These calculated values have been blurred a little, so none is exact.

Approximate r²SCAN+rVV10 with HSE06 band edges puts the valence band offset Ev(HfS2) − Ev(Mo0.25W0.75S2) for Mo0.25W0.75S2/HfS2 bilayer (remark: this method failed a lab check: barrier for holes) at about -1.07 eV.
For F-43m CdTe(110) on I4/m Ba2CaWO6(112), approximate r²SCAN+rVV10 with HSE06 band edges gives the valence band offset Ev(CdTe) − Ev(Ba2CaWO6) as 2.66 eV.
This section concerns the strontium–tantalum complex (Sr_Hf–Ta_Hf) in ordered Hf0.5Zr0.5O2 (#7, ordered alloy), whose association energy for neutral pair from neutral constituents (positive if bound) in approximate hybrid DFT (HSE06) is about 3.99 eV.
The entry for monolayer SnS2 on Au(100) records the approximate r²SCAN+rVV10 work of separation without relaxation as 0.57 J m-2.
When the beryllium–silicon complex (Be_Ga–Si_Ga) in zinc-blende gallium monoarsenide (#216) is treated with approximate hybrid DFT (HSE06), the association energy for neutral pair from neutral constituents (positive if bound) is about 1.58 eV.
Our approximate DFT (r2SCAN) estimate of the ΔE_seg (In0.5Al0.5As bulk → interface) for S incorporated on As or P sites at the In0.5Al0.5As/InP(001) heterojunction interface (2D concentration of 1.43×10¹⁴ atoms per cm²) is about -0.2 eV.
